Machine-learning estimates, not calculations

trigonal CaZn$_2$As$_2$(0001)/cubic ZnSe(111)A
functional: ML-predicted r²SCAN+rVV10
ideal work of separation: 0.8 J/m²

TaN(10$\bar{1}$1) [P$\bar{6}$m2]/tetragonal Gd$_2$BiO$_2$(103)
functional: ML-predicted r²SCAN+rVV10
ideal work of separation: 2.7 J/m²

I4/mmm Rb2HgO2(110) on F-43m AlP(110)
functional: ML-predicted r²SCAN+rVV10
ideal work of separation: 1 J/m²

hexagonal LaBr$_3$(11$\bar{2}$0)/tetragonal BAsO$_4$(100)
functional: ML-predicted r²SCAN+rVV10
ideal work of separation: 0.2 J/m²

F-43m GaAs(110) on Fm-3m Mg2Ge(110)
functional: ML-predicted r²SCAN+rVV10
ideal work of separation: 1 J/m²

tetragonal ZrAl$_3$(101)/hexagonal RhTe(10$\bar{1}$0)
functional: ML-predicted r²SCAN+rVV10
ideal work of separation: 2.3 J/m²

Pm-3m NdHg(111) on P63/mmc NbSe2(0001)
functional: ML-predicted r²SCAN+rVV10
ideal work of separation: 1.9 J/m²

cubic LaPb$_3$(110)/rhombohedral SrCN$_2$(01$\bar{1}$2)
functional: ML-predicted r²SCAN+rVV10
remark: this method failed a lab check: work of separation
ideal work of separation: 0.7 J/m²

cubic Co$_2$FeAl(100)/hexagonal MgB$_2$(10$\bar{1}$1)
functional: ML-predicted r²SCAN+rVV10
ideal work of separation: 4.2 J/m²

orthorhombic Cu$_3$Al(001)/orthorhombic VB(111)
functional: ML-predicted r²SCAN+rVV10
ideal work of separation: 3.7 J/m²

hexagonal ScTe(10$\bar{1}$0)/trigonal CaZn$_2$As$_2$(0001)
functional: ML-predicted r²SCAN+rVV10
remark: this method failed a lab check: work of separation
ideal work of separation: 0.3 J/m²

orthorhombic Nb$_2$B$_3$(010)/cubic MnS(100)
functional: ML-predicted r²SCAN+rVV10
remark: this method failed a lab check: work of separation
ideal work of separation: 2.1 J/m²